Surrogate-model predictions

Within ML-estimated HSE06, a nearest-neighbor pair of a N_O substitution and boron on the hafnium site in monoclinic HfO2 is found to have a binding energy with the Fermi level at mid-gap of 0.13 eV.